Estimates for ideal, clean interfaces

[surrogate r2SCAN+rVV10] C2/m Nb6C5(11-1) on Pnma PdSi(111): interface separation energy = 3.14 J m⁻²
[surrogate r2SCAN+rVV10] tetragonal CuMnAs(001)/trigonal CaSb2O6(10-12) interface (remark: this method failed a lab check: work of separation): interface separation energy = 1.78 J m⁻²
[surrogate r2SCAN+rVV10] δ-NbN(100)/rhombohedral SrZrN2(10-14) interface (remark: this method failed a lab check: work of separation): interface separation energy = 1.19 J m⁻²
[surrogate r2SCAN+rVV10] P-3m1 PtSe2(0001) on Ccce AuSn4(001): interface separation energy = 0.5 J m⁻²
[surrogate r2SCAN+rVV10] tetragonal TaP(001)/hexagonal ZnO(10-10) interface (remark: this method failed a lab check: work of separation): interface separation energy = 2.94 J m⁻²
[surrogate r2SCAN+rVV10] hexagonal Hf(10-10)/fcc Al(111) interface: interface separation energy = 3.18 J m⁻²
[surrogate r2SCAN+rVV10] Fd-3m SrPd2(100) on I-42d ZnSiAs2(100) (remark: this method failed a lab check: work of separation): interface separation energy = 1.81 J m⁻²
[surrogate r2SCAN+rVV10] cubic LaPd3(111)/orthorhombic SrSn(010) interface: interface separation energy = 1.43 J m⁻²
[surrogate r2SCAN+rVV10] bcc Cr(110)/B2 ErMg(110) interface: interface separation energy = 2.83 J m⁻²
[surrogate r2SCAN+rVV10] P63/mmc Ta2AlC(0001) on Pm-3m NiAl(111): interface separation energy = 4.73 J m⁻²
[surrogate r2SCAN+rVV10] trigonal SrMg2N2(0001)/cubic SrSe(100) interface: interface separation energy = 0.59 J m⁻²
[surrogate r2SCAN+rVV10] trigonal Ag2F(10-10)/delafossite PtCoO2(01-12) interface: interface separation energy = 1.54 J m⁻²
[surrogate r2SCAN+rVV10] Fm-3m Cu(110) on I41/a CaMoO4(101) (remark: this method failed a lab check: work of separation): interface separation energy = 0.9 J m⁻²
[surrogate r2SCAN+rVV10] Mn5Si3-type Y5Si3(10-10)/cubic NiAl(110) interface: interface separation energy = 2.74 J m⁻²
[surrogate r2SCAN+rVV10] cubic V3Si(100)/tetragonal Ir3Si(001) interface: interface separation energy = 5.76 J m⁻²
[surrogate r2SCAN+rVV10] rhombohedral Ni3C(11-23)/cubic TbHg(110) interface: interface separation energy = 3.39 J m⁻²
[surrogate r2SCAN+rVV10] P-4m2 InGaAs2(100) [zincblende (110)] on Fm-3m Rb2PbCl6(110): interface separation energy = 0.77 J m⁻²
[surrogate r2SCAN+rVV10] cubic ThN(111)/cubic LaZn(100) interface: interface separation energy = 2.31 J m⁻²
[surrogate r2SCAN+rVV10] Fm-3m Ag(100) on C2/m NbSb2(20-1): interface separation energy = 1.6 J m⁻²
[surrogate r2SCAN+rVV10] Fm-3m ScSb(100) on Pnma Pt2Ge3(100): interface separation energy = 1.92 J m⁻²
[surrogate r2SCAN+rVV10] interface between Rh(001) and V2O5(001) (shcherbinaite type) (remark: this method failed a lab check: a work of adhesion's change between two substrates): work of interfacial separation per unit area = 1.23 J m⁻²
[surrogate r2SCAN+rVV10] interface between CuPd(110) and Nb2O5(110) (B-type pentoxide type) (remark: this method failed a lab check: a work of adhesion's change between two substrates): work of interfacial separation per unit area = 1.13 J m⁻²
[surrogate r2SCAN+rVV10] hexagonal MgB2(10-10)/B2 ErMg(111) interface: interface separation energy = 3.76 J m⁻²
[surrogate r2SCAN+rVV10] cubic La2O3(110)/orthorhombic BiInO3(100) interface: interface separation energy = 1.37 J m⁻²
[surrogate r2SCAN+rVV10] tetragonal AgLaOS(102)/trigonal SrMg2Sb2(0001) interface: interface separation energy = 1.05 J m⁻²
[surrogate r2SCAN+rVV10] tetragonal SrWO4(001)/orthorhombic Bi2GeO5(100) interface: interface separation energy = 1.08 J m⁻²
[surrogate r2SCAN+rVV10] P4/nmm ThOTe(001) on C2/c V2Se9(110): interface separation energy = 0.2 J m⁻²
[surrogate r2SCAN+rVV10] orthorhombic YSi(111)/orthorhombic FeP2(101) interface (remark: this method failed a lab check: work of separation): interface separation energy = 2.53 J m⁻²
[surrogate r2SCAN+rVV10] Im-3m Ta(110) on Fm-3m PbS(111) (remark: this method failed a lab check: work of separation): interface separation energy = 1.61 J m⁻²
[surrogate r2SCAN+rVV10] orthorhombic LaInO3(110)/PuBr3-type DyCl3(021) interface: interface separation energy = 0.79 J m⁻²
[surrogate r2SCAN+rVV10] tetragonal Zr2Ni(101)/rhombohedral RbHoSe2(10-11) interface (remark: this method failed a lab check: work of separation): interface separation energy = 1.24 J m⁻²
[surrogate r2SCAN+rVV10] antifluorite Mg2Si(110)/cubic Cu3TaS4(110) interface: interface separation energy = 1 J m⁻²